Machine-learning estimates, not calculations

{"compound": "theta-Al2O3", "space_group": "C2/m", "system": "Ga on Al's site next to Sn on Al's site", "method": "ML-HSE", "remark": "shallow levels aren't counted", "(+/-) thermodynamic transition level above the valence band edge [eV]": 5.09}
{"compound": "HfZrO4", "space_group": "Pc", "system": "Mg on Hf's site next to interstitial Li, an ordered alloy", "method": "ML-predicted HSE", "remark": "shallow levels aren't counted", "(+/-) thermodynamic transition level below the conduction band edge [eV]": 4.67}
{"compound": "tetragonal zirconium oxide", "space_group": "P4₂/nmc", "system": "diffusion of interstitial Cr, triply positive", "method": "ML-predicted HSE", "migration barrier [eV]": 2.36}
{"compound": "alpha-quartz silicon dioxide", "space_group": "P3₂21", "system": "complex formed by a Lu-on-Si substitution and a C-on-O substitution", "method": "ML-predicted HSE", "pairing energy for (C(O)–Lu(Si))³⁻ from C(O)²⁻ + Lu(Si)⁻ (isolated defects minus complex) [eV]": -1.19}
{"compound": "h-boron nitride", "space_group": "P6₃/mmc", "system": "complex formed by Cl at an interstitial site and a Sr-on-B substitution", "method": "estimated HSE", "remark": "shallow levels aren't counted", "(2+/+) thermodynamic transition level above the valence band edge [eV]": 0.37}
{"compound": "diamond cubic elemental silicon", "system": "complex formed by Cr at an interstitial site and a substitutional Be dopant", "method": "estimated HSE", "remark": "shallow levels aren't counted", "(0/-) thermodynamic transition level above the valence band edge [eV]": 0.46}
{"compound": "C", "space_group": "Fd-3m", "system": "As migration by the vacancy mechanism, diamond-cubic, on C's site, paired with a vacancy of C, charge -2", "method": "ML-predicted r²SCAN", "migration barrier [eV]": 7.4}
{"compound": "molybdenite (molybdenum(IV) sulfide)", "space_group": "P6₃/mmc", "system": "complex formed by a P-on-S substitution and a Mg-on-Mo substitution", "method": "estimated HSE", "remark": "shallow levels aren't counted", "(0/-) thermodynamic transition level below the conduction band edge [eV]": 1.21}
{"compound": "4H-SiC", "space_group": "P63mc", "system": "F on C's site next to Sn on Si's site", "method": "estimated HSE", "pairing energy for Fermi energy at the valence band edge (isolated defects minus complex) [eV]": 0.47}
{"compound": "β-gallia", "space_group": "C2/m", "system": "complex formed by a Fe-on-Ga substitution and a Fe-on-Ga substitution", "method": "surrogate HSE", "remark": "shallow levels aren't counted", "(0/-) thermodynamic transition level below the conduction band edge [eV]": 0.35}
{"compound": "rhombohedral lithium metatantalate", "space_group": "R3c", "system": "vacancy-assisted diffusion of substitutional Se on O sites, net charge 0", "method": "ML-r²SCAN", "migration barrier [eV]": 3.43}
{"compound": "ferroelectric orthorhombic hafnium dioxide", "system": "complex formed by a Hf vacancy defect and an In-on-Hf substitution", "method": "ML-HSE", "remark": "shallow levels aren't counted", "(-/2-) thermodynamic transition level above the valence band edge [eV]": 1.87}
{"compound": "zinc-blende ZnSe", "space_group": "F-43m", "system": "Ge on Zn's site next to a vacancy of Se", "method": "surrogate HSE", "remark": "shallow levels aren't counted", "(2+/0) thermodynamic transition level above the valence band edge [eV]": 1.29}
{"compound": "w-aluminium nitride", "system": "complex formed by a N vacancy defect and Al on the N site", "method": "ML-HSE", "pairing energy for (Al(N)–Vac(N))⁺ from Al(N)⁰ + Vac(N)⁺ (isolated defects minus complex) [eV]": 1.14}
{"compound": "bixbyite indium sesquioxide", "system": "complex formed by an O vacancy defect and a Mo-on-In substitution", "method": "surrogate HSE", "remark": "shallow levels aren't counted", "(3+/2+) thermodynamic transition level above the valence band edge [eV]": 2.01}
{"compound": "wurtzite gallium(III) nitride", "system": "complex formed by a Ti-on-Ga substitution and a Sb-on-Ga substitution", "method": "surrogate HSE", "remark": "shallow levels aren't counted", "(3+/2+) thermodynamic transition level below the conduction band edge [eV]": 1.29}